Surrogate-model predictions

Formula  Functional  Remark  W_sep [J/m2]
Cu2SnTe3(121)/Ir(111) interface  ML-predicted r2SCAN+rVV10  -  2.45
P-3m1 Ni2In3(10-10) on P3112 V6C5(0001)  ML-predicted r2SCAN+rVV10  -  3.43
Pd7Se4(010)/SrSn(010) interface  ML-predicted r2SCAN+rVV10  -  1.87
TaNi2(001)/AgInS2(101) interface  ML-predicted r2SCAN+rVV10  this method failed a lab check: work of separation  2.32